rhombohedral CaSc2Au9 (space group No. 166) by ML-r²SCAN → Im ε_inter at ħω = 2 eV 12.0